Surrogate-model predictions

[ML-estimated HSE06] monoclinic ZrO2 (space group P21/c), nearest-neighbor pair of Y replacing a Zr atom and a B_Zr substitution (remark: shallow levels aren't counted): 0/-2 level below the conduction band minimum = 3.79 eV
[surrogate HSE06] alpha-quartz SiO2, Ba on the Si sublattice with Li at an interstitial site as its nearest neighbour (remark: shallow levels aren't counted): CBM-referenced depth of ε(0/-1) = 5.39 eV